Compound	Space group	Theory	Result
TiZnSi	Pbcm	ML-DFT-r2SCAN	Im(ε) at 633 nm 20.0
AgSrVF6	P312	ML-r²SCAN+U shifted to the HSE06 gap	ordinary index n_o at 589 nm (E ⊥ c) 1.51
Ag2FeAlF6	C2/m	ML-DFT-r2SCAN	density-of-states mass of conduction electrons 0.58 m0
ordered Mg3In1.5Al0.5	P-3m1	ML-DFT-r2SCAN	volume-normalised absorption cross-section of a small spherical particle in water over 400–700 nm 4.90 μm²/μm³
Ag2CdSiSe2S2	C2	ML-DFT-r2SCAN	(k_t²)_max 1.51 %
Tl2TaRu4O9	P4/mmm	ML-DFT-r2SCAN	average volume per atom 13.8 Å^3/atom
zirconium sesquioxide	C2/m	ML-r²SCAN+rVV10	ε_2^inter(3 eV) 3.04
Ge5TeBi4	Immm	ML-DFT-r2SCAN	ρ_0λ product 11.3 ×10⁻¹⁶ Ω m²